Estimated by a model fitted to DFT

When the Mn_i–Se_N complex in h-boron nitride is calculated with ML-estimated HSE06 hybrid DFT (remark: shallow levels aren't counted), the (3+/2+) charge transition level above the VBM is 1.14 eV.

We ran ML-estimated HSE06 hybrid DFT on Nb on Ge's site next to interstitial Co in rutile GeO2 [P42/mnm] (remark: shallow levels aren't counted) and found that its (3+/2+) charge transition level above the VBM is 1.85 eV.

When Sn on Zr's site next to W on Zr's site in monoclinic ZrO2 [P21/c] is calculated with ML-predicted HSE06 hybrid DFT (remark: shallow levels aren't counted), the (0/2−) charge transition level above the VBM is 4.17 eV.

We ran ML-predicted HSE06 hybrid DFT on the Sc_Hf–N_O complex in hafnia [Pca21] (remark: shallow levels aren't counted) and found that its (0/−) charge transition level above the VBM is 2.19 eV.

When the Cl_i–In_Be complex in wurtzite beryllium oxide [P63mc] is calculated with surrogate HSE06 hybrid DFT (remark: shallow levels aren't counted), the (2+/+) charge transition level above the VBM is 3.95 eV.

We ran ML-estimated HSE06 hybrid DFT on the Ti_Al–Na_Al complex in wurtzite aluminum nitride (remark: shallow levels aren't counted) and found that its (0/−) charge transition level above the VBM is 1.22 eV.

We ran ML-HSE06 hybrid DFT on the F_i–Re_Si complex in quartz (silica) [P3221] (remark: shallow levels aren't counted) and found that its (2+/+) charge transition level above the VBM is 1.31 eV.

We ran ML-predicted HSE06 hybrid DFT on the Va_Si–Cl_C complex in 3C-silicon carbide [F-43m] (remark: shallow levels aren't counted) and found that its (2+/+) charge transition level above the VBM is 0.9 eV.

When Ga on Ge's site next to interstitial N in diamond-cubic Ge [Fd-3m] is calculated with ML-predicted HSE06 hybrid DFT (remark: shallow levels aren't counted), the (0/−) charge transition level above the VBM is 0.7 eV.

When the Cr_i–Ti_In complex in zinc-blende indium phosphide is calculated with ML-HSE06 hybrid DFT (remark: shallow levels aren't counted), the (+/0) charge transition level above the VBM is 1.17 eV.

When the Re_Zn–Na_Zn complex in zinc-blende ZnS [F-43m] is calculated with surrogate HSE06 hybrid DFT (remark: shallow levels aren't counted), the (0/−) charge transition level above the VBM is 2.81 eV.

We ran surrogate HSE06 hybrid DFT on the Mo_Si–Cl_N complex in disilicon dinitride oxide [Cmc21] (remark: shallow levels aren't counted) and found that its (4+/3+) charge transition level above the VBM is 0.41 eV.